Machine-learning estimates, not calculations

[surrogate HSE06] 4H-SiC, interstitial N atom in the first coordination shell of the Co interstitial: stabilization energy of the pair in Co_i(+1) + N_i(-1) → Co_i–N_i(0) = 1.89 eV
[estimated HSE06] α-Al2O3, nearest-neighbour pair of interstitial Ni and N on the O sublattice: complex binding energy for total charge +1 = 1.86 eV
[surrogate HSE06] monoclinic HfO2, Nb_Hf-Fe_i complex (remark: shallow levels aren't counted): ε(-1/-2) above the valence band maximum = 5.55 eV
[ML-predicted HSE06] m-ZrO2, F on O's site next to interstitial O (remark: shallow levels aren't counted): transition level for +2/+1 relative to the VBM = 0.73 eV